melt-quenched amorphous ZnO-In$_2$O$_3$-Al$_2$O$_3$ (molar ratio 69.3:20.9:9.8) / ML-r2SCAN+rVV10 (remark: a learned potential made the glass) / Young's modulus: 102 GPa
amorphous Hf50Sr40Si10 oxide / ML-r2SCAN+rVV10 (remark: a learned potential made the glass) / Young's modulus: 87 GPa
melt-quenched amorphous Bi$_2$O$_3$-Ta$_2$O$_5$-Y$_2$O$_3$ (molar ratio 46:29:25) / ML-r2SCAN+rVV10 (remark: a learned potential made the glass) / Young's modulus: 70 GPa
melt-quenched amorphous Ca$_{0.59}$B$_{0.41}$O$_{0.76}$N$_{0.3}$ / ML-r2SCAN+rVV10 (remark: a learned potential made the glass) / Young's modulus: 66 GPa
amorphous La77Zr17Mg6 oxide / ML-r2SCAN+rVV10 (remark: a learned potential made the glass) / Young's modulus: 87 GPa
amorphous Si18S70Te12 / ML-r2SCAN+rVV10 (remark: a learned potential made the glass) / Young's modulus: 12.1 GPa
melt-quenched amorphous Br$_{45}$Se$_{31}$Ag$_{24}$ / ML-r2SCAN+rVV10 (remark: a learned potential made the glass) / Young's modulus: 24.5 GPa
melt-quenched amorphous SnO$_2$-Ga$_2$O$_3$-WO$_3$ (molar ratio 67.5:18.3:14.2) / ML-r2SCAN+rVV10 (remark: a learned potential made the glass) / Young's modulus: 115 GPa
melt-quenched amorphous Se$_{47}$In$_{44}$Si$_9$ / ML-r2SCAN+rVV10 (remark: a learned potential made the glass) / Young's modulus: 34.7 GPa
melt-quenched amorphous Al$_2$O$_3$-ZrO$_2$ (molar ratio 86.9:13.1) / ML-r2SCAN+rVV10 (remark: a learned potential made the glass) / Young's modulus: 161 GPa
melt-quenched amorphous S$_{44}$Ge$_{35}$Te$_{21}$ / ML-r2SCAN+rVV10 (remark: a learned potential made the glass) / Young's modulus: 20.7 GPa
melt-quenched amorphous Ge$_{54}$Sb$_{25}$Te$_{21}$ / ML-r2SCAN+rVV10 (remark: a learned potential made the glass) / Young's modulus: 43.2 GPa